# Properties predicted by machine learning (not first-principles results)

We ran ML-r²SCAN+rVV10 on Sb2Se3(100) covered by Ir(110) (remark: this method failed a lab check) and found that its ideal work of separation (W_sep) is 2.59 J m⁻².
We ran ML-r²SCAN on monoclinic Li2YbC2O6F (space group C2/c) and found that its heat of formation is -2.39 eV atom⁻¹.